ML estimates for materials that may not exist

Within ML-r2SCAN meta-GGA, the (210) surface of Ra2ThSiTe2Se2S2 (space group Pnma) is found to have an ionization potential (IP) of 4.98 eV.

a monoclinic YBiCo₂Se₅(021) slab (space group Cm) was studied in ML-r2SCAN+rVV10, where its ionization potential (IP) equals 5.19 eV.

an orthorhombic ZrSnTe₄(010) slab (space group Cmc2₁) was studied in ML-r2SCAN+rVV10, where its ionization potential (IP) equals 4.75 eV.

a triclinic AcBi₁₂Sc₁₁O₃₆(001) slab (space group P1) was studied in ML-r2SCAN meta-GGA, where its ionization potential (IP) equals 5.03 eV.

Within ML-r2SCAN+U+rVV10, a rhombohedral Ti₄V₃Ag₂O₁₆(11-23) slab (space group R3) is found to have an ionization potential (IP) of 6.21 eV.

an orthorhombic Dy₄YErO₉(011) slab (space group Ibca) was studied in ML-r2SCAN meta-GGA (remark: 4f levels left out), where its ionization potential (IP) equals 5.00 eV.

Within ML-r2SCAN meta-GGA, the (001) surface of GaAl5O9 (space group C2/m) is found to have an ionization potential (IP) of 7.31 eV.

Within ML-r2SCAN meta-GGA, the (10-10) surface of Zn(OH)2·H2O (space group P31c) is found to have an ionization potential (IP) of 6.54 eV.

a monoclinic Ca₃SiF₂(001) slab (space group C2/m) was studied in ML-r2SCAN meta-GGA, where its ionization potential (IP) equals 2.47 eV.

Within ML-r2SCAN meta-GGA, a tetragonal CaFeCl₄(001) slab (space group I4₁/a) is found to have an ionization potential (IP) of 6.02 eV.

Within ML-r2SCAN meta-GGA, the (110) surface of CuNbO3 (space group C2/m) is found to have an ionization potential (IP) of 5.91 eV.

The (110) surface of Fe3VO7 (space group C2221) was studied in ML-r2SCAN meta-GGA, where its ionization potential (IP) equals 6.76 eV.

a monoclinic HfTaN₃(001) slab (space group P2₁/c) was studied in ML-r2SCAN meta-GGA, where its ionization potential (IP) equals 5.94 eV.

an orthorhombic K₂Mg₅As₄(112) slab (space group Cmcm) was studied in ML-r2SCAN meta-GGA, where its ionization potential (IP) equals 3.50 eV.

a tetragonal AgMg₂GaSe₄(102) slab (space group I-42m) was studied in ML-r2SCAN+rVV10, where its ionization potential (IP) equals 5.86 eV.

Within ML-r2SCAN+rVV10, the (10-12) surface of Nb3TeI7 (space group P3m1) is found to have an ionization potential (IP) of 5.20 eV.